(001)-oriented BiZnCs surface (space group P4/nmm) | ML-r²SCAN+rVV10 | work function 1.5 eV
(100)-oriented AuMg2Sr8 surface (space group C2/m) | ML-r²SCAN+rVV10 | specific surface energy 0.5 J/m^2
Ir3Mg gate electrode on a-ZrO2, with 4.5 interfacial O atoms per nm² | ML-DFT (r2SCAN) (remark: a learned potential made the glass; this method failed a lab check) | metal gate effective work function 4.6 eV
YAuAl2 (space group Cmcm), (100) surface | ML-DFT (r2SCAN) | work function 4.1 eV
a-SiAlOxNy (Si:Al = 84:16, O:N = 72:28) | an ML model of a learned potential | ρ_mass 2.6 g/cm³
Fm-3m Cu(100) on P-3m1 SnSe2(0001) | ML-r²SCAN+rVV10 with HSE06 band edges (remark: this method failed a lab check) | φBn 0.2 eV
film of Pt3Sn(111) on HfGeO4(001) | ML-r²SCAN+rVV10 with HSE06 band edges | φBn 2.1 eV
NiIrSb (space group P4/nmm) | ML-DFT (r2SCAN) | estimated energy gap 0.0 eV
Cr2Al4La12Rb6Se21 (space group P-1) | ML-r²SCAN and r²SCAN+rVV10 | ε(0) 15
(211)-oriented AlZn2Hf surface (space group P4/mmm) | ML-DFT-PBEsol | specific surface energy 2.0 J/m^2
(110)-oriented Ti2SiN4 surface (space group Pbam) | ML-RPBE | RPBE-calculated hydrogen adsorption energy ΔE_H* -0.6 eV
(01-12)-oriented Nb2Sr3O8 surface (space group R-3) | ML-DFT (r2SCAN) | valence band maximum below the vacuum level 5.9 eV
a-Se92Si8 | ML-r²SCAN+D3 (remark: a learned potential made the glass) | formation energy 0.0 eV per atom
Pt2As2O7 (space group Fd-3m) | ML-hybrid DFT (HSE06) | high-frequency relative permittivity 7.7
a-As59Ca4Te37 | ML-r²SCAN with HSE06's shift (remark: a learned potential made the glass; this method failed a lab check) | estimated Tauc band gap 0.7 eV
WMgCa2N4 (space group Pmn2_1) | ML-r²SCANh | ε(0) 9
(10-11)-oriented Bi4As2S3 surface (space group R-3m) | ML-r²SCAN+rVV10 | specific surface energy 0.5 J/m^2
potassium tetraiodozincate (K2ZnI4) (space group P2_1/m), (001) slab, from the bulk band edges | ML-hybrid DFT (HSE06) | valence band maximum below the vacuum level 5.9 eV
film of Rh(001) on PbF2(110) | ML-r²SCAN+rVV10 with HSE06 band edges | φBn 2.7 eV
a-YLaOxNy (Y:La = 92:8, O:N = 50:50) | ML-r²SCAN+rVV10 (remark: a learned potential made the glass) | modulus of elasticity 98 GPa
AlMg30NiO32 (space group P4/mmm) | ML-hybrid DFT (HSE06) | high-frequency relative permittivity 3.0
SnAl48Ge11O96 (space group C2/m) | ML-r²SCAN+U | estimated energy gap 4.6 eV
film of Cr(110) on ZrC(110) | ML-r²SCAN+rVV10 (remark: this method failed a lab check) | ideal work of separation (W_sep) 4.4 J/m^2
Co2NiGa (space group P4/mmm), (001) surface | ML-DFT (r2SCAN) | work function 4.4 eV